Estimated by a model fitted to DFT

ML-estimated r2SCAN+rVV10 run on Fm-3m TaC(100) on I-42d CuAlTe2(110) (remark: this method failed a lab check: work of separation) finished: work of separation W_sep = 0.76 J/m²
ML-estimated r2SCAN+rVV10 run on tetragonal MnIr(112) deposited on orthorhombic PtGe2(010) finished: work of separation W_sep = 3.13 J/m²
ML-estimated r2SCAN+rVV10 run on W(100) [Pm-3n] deposited on cubic BaTe(100) (remark: this method failed a lab check: work of separation) finished: work of separation W_sep = 1.67 J/m²
ML-estimated r2SCAN+rVV10 run on cubic YIr2(111) deposited on rhombohedral Bi2Se3(0001) (remark: this method failed a lab check: work of separation) finished: work of separation W_sep = 2.03 J/m²
ML-estimated r2SCAN+rVV10 run on hexagonal C(0001) deposited on hexagonal ZnS(0001)A (remark: this method failed a lab check: work of separation) finished: work of separation W_sep = 0.19 J/m²
ML-estimated r2SCAN+rVV10 run on cubic LaRh2(100) deposited on hexagonal Mg(10-10) finished: work of separation W_sep = 2.45 J/m²
ML-estimated r2SCAN+rVV10 run on monoclinic TaSb2(001) deposited on hexagonal YSi2(11-20) finished: work of separation W_sep = 2.21 J/m²
ML-estimated r2SCAN+rVV10 run on tetragonal In(101) deposited on cubic NbO(100) finished: work of separation W_sep = 2.43 J/m²
ML-estimated r2SCAN+rVV10 run on W(110) [Im-3m] deposited on hexagonal Hf5Si3(10-10) finished: work of separation W_sep = 5.57 J/m²
ML-estimated r2SCAN+rVV10 run on Immm V3B4(001) on P4/mmm MnIr(110) finished: work of separation W_sep = 4.85 J/m²
ML-estimated r2SCAN+rVV10 run on I-42d AgAlS2(101) on R-3m Ba2NF(10-14) finished: work of separation W_sep = 1.05 J/m²
ML-estimated r2SCAN+rVV10 run on hexagonal TaS2(0001) deposited on hexagonal Er(0001) finished: work of separation W_sep = 3.25 J/m²
ML-estimated r2SCAN+rVV10 run on cubic YMg(100) deposited on tetragonal NbP(101) finished: work of separation W_sep = 3.52 J/m²
ML-estimated r2SCAN+rVV10 run on Rh(111) on LiCl(110) (rock salt structure) (remark: this method failed a lab check: a work of adhesion's change between two substrates) finished: work of separation W_sep = 0.66 J/m²
ML-estimated r2SCAN+rVV10 run on HfC(001)/TiAl(101) interface (remark: this method has passed no lab check, and failed one on pairs that react) finished: work of separation W_sep = 2.5 J/m²
ML-estimated r2SCAN+rVV10 run on Pmn21 Ag3AsS4(010) on Fm-3m CeO2(111) finished: work of separation W_sep = 0.57 J/m²
ML-estimated r2SCAN+rVV10 run on cubic KCl(110) deposited on rhombohedral RbNdS2(10-14) finished: work of separation W_sep = 0.36 J/m²
ML-estimated r2SCAN+rVV10 run on tetragonal MnO2(100) deposited on SiC(100) [F-43m] finished: work of separation W_sep = 4.21 J/m²
ML-estimated r2SCAN+rVV10 run on orthorhombic Mo2C(010) deposited on cubic AlP(110) (remark: this method failed a lab check: work of separation) finished: work of separation W_sep = 2.82 J/m²
ML-estimated r2SCAN+rVV10 run on cubic SrMg(110) deposited on cubic Y2Ti2O7(110) (remark: this method failed a lab check: work of separation) finished: work of separation W_sep = 1.24 J/m²
ML-estimated r2SCAN+rVV10 run on orthorhombic Ca2SnO4(010) deposited on cubic Li2O(111) finished: work of separation W_sep = 1.56 J/m²
ML-estimated r2SCAN+rVV10 run on R-3m CdCl2(0001) on Fm-3m NaCl(100) finished: work of separation W_sep = 0.17 J/m²
ML-estimated r2SCAN+rVV10 run on hexagonal Hf(10-10) deposited on hexagonal Ti2AlN(10-10) finished: work of separation W_sep = 2.88 J/m²
ML-estimated r2SCAN+rVV10 run on cubic Mo3Ge(100) deposited on trigonal CdAs2O6(10-10) (remark: this method failed a lab check: work of separation) finished: work of separation W_sep = 3.69 J/m²